Within ML-DFT (r2SCAN), GdTiO3Cl (C2/m, #12) is found to have an electron effective mass m* of 9.7 mₑ.